crystal	symmetry	theory	remark	result
Hf2ScGa4	#166	ML-DFT (r2SCAN)	-	ρ0λ along the best axis 14.6 ×10⁻¹⁶ Ω m²
BiIrO	#216	ML-DFT (r2SCAN)	probably metallic, and in good metals electrons carry most of the heat	κL,min 0.589 W m-1 K-1
ThNi2Ge2	I4/mmm	ML-DFT (r2SCAN)	-	imaginary part of the dielectric function at 633 nm 13.8
Sr8Sb5Cl	I-4	ML-r2SCAN+rVV10	-	hole effective mass mh* in the (001) plane 0.50 m_e
Ga2SnTe(110) slab	#122	ML-r2SCAN+rVV10	-	predicted band gap at the surface 0.35 eV
Ru3Ir	#160	ML-DFT (r2SCAN)	-	maximum local magnetic moment 0.378 μ_B
BaLa5Ag6	#65	ML-DFT (r2SCAN)	-	C12 31 GPa
SmIrO3	#62	ML-DFT (r2SCAN)	-	vibrational Helmholtz free energy at 298 K 31 meV/atom
LaSrGa	I4mm	ML-DFT (r2SCAN)	-	imaginary dielectric function ε2 (interband only) at 2 eV 15.5
NiPd2Sn8	#12	ML-DFT (r2SCAN)	-	real permittivity ε′ at 633 nm -17.2
Ba3Mn2ScO9	#164	ML-DFT (r2SCAN)	-	Curie–Weiss temperature 184 K
Y17Fe3Ge2C3	#155	ML-DFT (r2SCAN)	-	ρ0λ along the best axis 60.8 ×10⁻¹⁶ Ω m²
La3Mn6Co2Si6Ni3Ru3	#25	ML-DFT (r2SCAN)	-	intensity reflection coefficient at 450 nm 48.6 %
BaPt3Ge	#99	ML-DFT (r2SCAN)	-	imaginary dielectric function ε2 (interband only) at 0.75 eV 27.8
Sr3Sb7Pt8O6	P21/m	ML-DFT (r2SCAN)	-	reflection dip wavelength λ_dip 550 nm
SbMnCu4	#216	ML-DFT (r2SCAN)	-	spin polarisation P(EF) -6 %